# Values estimated by a neural network for real and hypothetical materials (not calculations)

We ran ML-r2SCAN meta-GGA on Tm9Ta3Bi4O27 in #2 and found that its static k value is 29.8. We ran ML-r2SCAN+U and PBEsol+U on Y3Sc3Cu2O16 in #12 and found that its static k value is 18.9.